Surrogate-model predictions

cubic diamond (C), C_i defect and a single K interstitial side by side | ML-HSE06 | binding energy for all-neutral constituents: 4.23 eV
3C-SiC, B_C-Be_Si pair | surrogate HSE06 | fixed-charge binding energy (q = 0): 1.7 eV
zinc-blende InP, beryllium at an indium site next to silicon on the phosphorus site | ML-estimated HSE06 | pair binding energy (Be_In(-1) + Si_P(-1) → Be_In–Si_P(-2)): -0.32 eV
bulk 2H-WS2, Ca-on-W substitution and Sc substituting for W side by side | surrogate HSE06 | energy released by the reaction Ca_W(0) + Sc_W(-1) + h⁺ → Ca_W–Sc_W(0): 0.97 eV
bixbyite In2O3, Nb_In substitutional defect and the O_i defect side by side | estimated HSE06 | binding energy (positive if they attract) (Nb_In(+2) + O_i(0) → Nb_In–O_i(+2)): 0.63 eV
ZrSiO4 in I41/amd, Y on the Si sublattice with Cl at an interstitial site as its nearest neighbour | ML-HSE06 | pair binding energy at total charge +3: 0.48 eV
α-Al2O3, first-neighbour pair formed by a single Mn interstitial and a single S atom replacing O | ML-estimated HSE06 | binding energy for S_O(0) + Mn_i(-1) → S_O–Mn_i(-1): 0.49 eV
Hf0.5Zr0.5O2 in hafnia's polar orthorhombic form, with Hf and Zr in alternate (001) planes, B on Zr's site next to Ga on Hf's site | ML-estimated HSE06 | binding energy with pair and constituents neutral: 1.09 eV
2H-AlN, substitutional Be on the Al site paired with the Ba_Al substitutional defect at nearest-neighbour distance | ML-HSE06 | binding energy (positive if they attract) (between neutral defects): 1.49 eV
BN in F-43m, Ga-on-B substitution with Cd on the B sublattice as its nearest neighbour | ML-estimated HSE06 | association energy for Cd_B(+1) + Ga_B(0) → Cd_B–Ga_B(+1): 0.14 eV
monoclinic HfO2 in P21/c, 1NN complex of H at an interstitial site with substitutional Cd on the Hf site | surrogate HSE06 | binding energy of the neutral pair: 5.09 eV
silicon, Sn on the Si site next to interstitial Fe | estimated HSE06 | neutral binding energy: -0.01 eV
zinc-blende GaP, extra Ni atom between lattice sites adjacent to Nb on the Ga sublattice | ML-predicted HSE06 | charge-neutral pair binding energy: 0.38 eV
α-quartz SiO2, interstitial C directly beside interstitial H | ML-estimated HSE06 | binding energy at E_F = mid-gap: 1.69 eV
β-Ga2O3, Al_Ga substitution paired with substitutional iron on the gallium sublattice | estimated HSE06 | binding energy with the Fermi level at the host's own trapped hole's level: 0.03 eV
cubic Sc2O3 in Ia-3, Na on Sc's site next to interstitial vanadium (V, which isn't a vacancy) | ML-predicted HSE06 | complex binding energy (positive if bound) for n-type limit, EF = Ec: -0.07 eV
molybdenite (MoS2) in P63/mmc, O interstitial beside an Y atom occupying a Mo site | ML-HSE06 | binding energy of the neutral pair: 0.47 eV
zinc-blende ZnSe in F-43m, single Y atom replacing Zn adjacent to the C_Se substitutional defect | ML-estimated HSE06 | binding energy (positive if they attract) (C_Se(-1) + Y_Zn(+1) → C_Se–Y_Zn(0)): 0.89 eV
CuAu-I ordered InGaAs2, Ga-on-In substitution as a nearest neighbour of the Ba_In substitutional defect, an ordered alloy | ML-predicted HSE06 | energy released by the reaction Ba_In(+1) + Ga_In(0) → Ba_In–Ga_In(+1): 0.28 eV
wurtzite ZnO, silicon in place of one oxygen atom next to an iron atom at an interstitial site | surrogate HSE06 | binding energy for E_F pinned at mid-gap: 1.18 eV
germanium, C on Ge's site next to Sb on Ge's site | ML-estimated HSE06 | binding energy (positive if they attract) (C_Ge(0) + Sb_Ge(+1) + e⁻ → C_Ge–Sb_Ge(0)): 0.06 eV
monoclinic ZrO2, C_O substitution paired with a vacant Zr site | ML-estimated HSE06 | pair binding energy at total charge -6: -1.48 eV
zinc-blende SiGe, P substituting for Ge next to Al at a site normally held by Si, an ordered alloy | surrogate HSE06 | binding energy in the neutral charge state: 1.83 eV
rutile GeO2 in P42/mnm, Al at a site normally held by Ge as a nearest neighbour of Cu at a site normally held by Ge | ML-estimated HSE06 | charge-neutral pair binding energy: 0.83 eV
cubic Y2O3, Ba on Y's site next to interstitial Mn | estimated HSE06 | defect-pair binding energy for Ba_Y(-1) + Mn_i(0) → Ba_Y–Mn_i(-1): 0.16 eV
wurtzite GaN, C on N's site next to Cl on N's site | ML-estimated HSE06 | binding energy of the neutral pair: 3.11 eV
zinc-blende CdTe, 1NN complex of substitutional Na on the Cd site with one Li atom in an interstitial position | estimated HSE06 | complex binding energy for total charge 0: 0.46 eV
InGaZnO4 in P2/m, substitutional magnesium on the gallium sublattice beside lutetium replacing a zinc atom, an ordered alloy | ML-HSE06 | pair binding energy at total charge 0: 0.42 eV
2H-WSe2, Cd_W substitution next to a P atom occupying a Se site | estimated HSE06 | Fermi-level-dependent binding energy at the conduction band's bottom: -1.04 eV
zinc-blende GaAs, 1NN complex of a single Nb atom replacing Ga with Ge at a site normally held by Ga | estimated HSE06 | equilibrium binding energy at the conduction band's bottom: 0.07 eV
hafnon, HfSiO4, Na substituting for Hf paired with a Hf vacancy | ML-HSE06 | binding energy when E_F lies at the valence band's top: -0.51 eV
tetragonal SrTiO3, Al atom occupying a Sr site paired with C in place of one Ti atom | ML-predicted HSE06 | complex binding energy, Al_Sr(+1) + C_Ti(0) → Al_Sr–C_Ti(+1): 0.31 eV